Machine-learning estimates, not calculations

We ran surrogate HSE06 on a Cu–H defect pair (Cuᵢ–Hᵢ) in low quartz (O₂Si) (remark: shallow levels aren't counted) and found that its transition level ε(0/−2) measured from the VBM is 7.19 eV.
We ran estimated HSE06 on an In–N defect pair (In_Ga–Nᵢ) in β-Ga₂O₃ (C2/m) (remark: shallow levels aren't counted) and found that its transition level ε(+2/+1) measured from the VBM is 1.17 eV.
We ran ML-predicted HSE06 on a Ta–Fe defect pair (Ta_Hf–Feᵢ) in monoclinic HfO₂ (P2₁/c) (remark: shallow levels aren't counted) and found that its transition level ε(−1/−2) measured from the VBM is 5.54 eV.